A Fe dopant on a Mg site in Mg3CaO4 (magnesium calcium oxide) (No. 221) was studied in ML-DD-RSH-CAM (remark: further charges may be stable), where its transition level below conduction band (+1/0) equals 3.30 eV.
Within ML-HSE06, a Ta vacancy in Mg6Ta4Al5AgSe24 (No. 55) (remark: further charges may be stable) is found to have a transition level below conduction band (+1/0) of 1.21 eV.
Within ML-r2SCAN+rVV10 with HSE06 band edges, a native O interstitial in Cd4Se3O (No. 31) (remark: further charges may be stable) is found to have a transition level below conduction band (+1/0) of 0.74 eV.
Mo on As's site in InAs (F-43m) was studied in ML-HSE06 (remark: further charges may be stable), where its transition level below conduction band (+1/0) equals 0.20 eV.
Within ML-HSE06, a F dopant on an O site in Ag2GaAlO4 (silver gallium aluminum oxide) (No. 164) (remark: further charges may be stable) is found to have a transition level below conduction band (+1/0) of 0.04 eV.
Within ML-DD-RSH-CAM, an O vacancy in Bi3AlO6 (bismuth aluminum oxide) (No. 36) (remark: further charges may be stable) is found to have a transition level below conduction band (+1/0) of 1.27 eV.
Within ML-HSE06, a Sc dopant on an O site in SiO2 (No. 154) (remark: further charges may be stable) is found to have a transition level below conduction band (+1/0) of 3.21 eV.
F on Se's site in Tm6Mg4Se13 (P3m1) was studied in ML-DD-RSH-CAM (remark: further charges may be stable; 4f levels left out), where its transition level below conduction band (+1/0) equals 0.10 eV.
Within ML-HSE06, Mg on Na's site in NaLiGd2F8 (P1) (remark: further charges may be stable) is found to have a transition level below conduction band (+1/0) of 1.46 eV.
A Te dopant on an As site in AuAsO4 (No. 15) was studied in ML-DD-RSH-CAM (remark: further charges may be stable), where its transition level below conduction band (+1/0) equals 2.10 eV.
A S dopant on a Te site in Sr2TeF2 (No. 139) was studied in ML-HSE06 (remark: further charges may be stable), where its transition level below conduction band (+1/0) equals 3.11 eV.
A F dopant on a S site in HfSnS3 (hafnium tin sulfide) (No. 62) was studied in ML-HSE06 (remark: further charges may be stable), where its transition level below conduction band (+1/0) equals 0.02 eV.
A F dopant on an O site in Sc2W3O12 (scandium tungsten oxide) (No. 60) was studied in ML-HSE06 (remark: further charges may be stable), where its transition level below conduction band (+1/0) equals 1.45 eV.
Within ML-r2SCAN with HSE06 band edges, H at an interstitial site in HfMo2O8 (hafnium molybdenum oxide) (No. 15) (remark: further charges may be stable) is found to have a transition level below conduction band (+1/0) of 1.17 eV.
Within ML-DD-RSH-CAM, an Al dopant on a Mg site in Ag2MgGeO4 (No. 82) (remark: further charges may be stable) is found to have a transition level below conduction band (+1/0) of 0.29 eV.
A S-on-Mg antisite in Cd3MgS4 (cadmium magnesium sulfide) (No. 215) was studied in ML-DD-RSH-CAM (remark: further charges may be stable), where its transition level below conduction band (+1/0) equals 1.92 eV.
A native Se interstitial in Hg2BeSe3 (mercury beryllium selenide) (No. 36) was studied in ML-r2SCAN+rVV10 with HSE06 band edges (remark: further charges may be stable), where its transition level below conduction band (+1/0) equals 0.82 eV.
An Al dopant on an Y site in Y2Ti4O11 (yttrium titanium oxide) (No. 15) was studied in ML-r2SCAN with HSE06 band edges (remark: further charges may be stable), where its transition level below conduction band (+1/0) equals 3.77 eV.
Within ML-HSE06, a B-on-Y antisite in YBO3 (No. 167) (remark: further charges may be stable) is found to have a transition level below conduction band (+1/0) of 5.95 eV.
Within ML-HSE06, a S-on-Be antisite in BeMgS2 (beryllium magnesium sulfide) (No. 9) (remark: further charges may be stable) is found to have a transition level below conduction band (+1/0) of 3.32 eV.
Within ML-HSE06, a Cr dopant on an Al site in Sr3Al2As4 (strontium aluminum arsenide) (No. 15) (remark: further charges may be stable) is found to have a transition level below conduction band (+1/0) of 1.59 eV.
A Co dopant on a Ga site in Ga2AlSb3 (gallium aluminum antimonide) (No. 119) was studied in ML-r2SCAN+rVV10 with HSE06 band edges (remark: further charges may be stable), where its transition level below conduction band (+1/0) equals 1.29 eV.
La on Ca's site in Ca2Ge (Pnma) was studied in ML-r2SCAN with HSE06 band edges (remark: further charges may be stable), where its transition level below conduction band (+1/0) equals 0.01 eV.
I on Se's site in AgBSe2 (I-42d) was studied in ML-r2SCAN with HSE06 band edges (remark: further charges may be stable), where its transition level below conduction band (+1/0) equals 0.72 eV.